Machine-learning estimates, not calculations

compound, symmetry, system, functional, result
α-Al2O3, R-3c, vacancy on the O sublattice directly beside Lu at a site normally held by Al, ML-estimated HSE06, Fermi-level-dependent binding energy at the conduction band's bottom 1.85 eV
rutile GeO2, -, Mg on the Ge sublattice adjacent to the Si-on-Ge substitution, ML-predicted HSE06, pair binding energy for a Fermi level at mid-gap 0.11 eV
zinc-blende SiGe, -, "Sb on Si's site next to Sc on Ge's site, an ordered alloy", ML-predicted HSE06, binding energy with pair and constituents neutral 1.73 eV
3C-SiC, F-43m, Al_C-B_C pair, ML-HSE06, binding energy (positive if they attract) (between neutral defects) 1.34 eV